None of the values below was calculated or measured; each is a machine-learned estimate of what the named method would yield. Some random noise has been added.

The value we adopt for the estimated HSE06 binding energy (energy released when two neutral defects form a neutral pair) of the 1NN complex of a single Na atom replacing Ge with a substitutional Sr atom in Ge is about 2.6 eV.
Estimated HSE06 binding energy (energy released when two neutral defects form a neutral pair) for a complex of the B interstitial and the La-on-Ge substitution at nearest-neighbour separation in germanium: about 2.4 eV.
Question: For a pair of adjacent defects in SiGe, ordered as zinc blende (the real alloy is random) comprising Hf at an interstitial site and a single Cu atom replacing Ge (remark: all defects neutral), what is the defect-pair binding energy in estimated HSE06? Answer: about 2.27 eV.
In this work, the neutral-pair binding energy for a defect pair in SiGe (F-43m) with one Hf atom in place of a host Ge atom next to a single B atom replacing Si at the estimated HSE06 level is 0.7 eV.
For the interstitial trapping energy (energy before capture minus energy after, neutral charge states throughout) of germanium containing the O_i defect attached to a vacancy with four Si on neighbouring lattice sites, estimated HSE06 yields 2.79 eV.
The estimated HSE06 value of the pair stabilization energy (energy saved by combining two neutral defects into a neutral complex) for the first-neighbour pair formed by a vacant Ge site and Fe at an interstitial site in SiGe, ordered as zinc blende (the real alloy is random) is 3.3 eV.
Here the complex binding energy (sum of the two neutral formation energies minus that of the neutral pair) for the Be-on-Si substitution and Mg on a host lattice site in adjacent positions in the Si lattice is given by estimated HSE06 as 1.54 eV.
[estimated HSE06] The neutral-interstitial binding energy for the defect in silicon made by adding the B_i defect to a dopant-vacancy complex of composition Sn3V is about 5.1 eV.
The short answer is that the estimated HSE06 binding energy of the added interstitial for the complex formed when an interstitial N atom joins the vacancy-dopant cluster PV in Ge (Fd-3m) (remark: all defects neutral) is 3.1 eV.
For Zn on the Si sublattice and substitutional Ge on the Si site in adjacent positions in the silicon lattice, estimated HSE06 gives the neutral-pair binding energy as 0.6 eV.
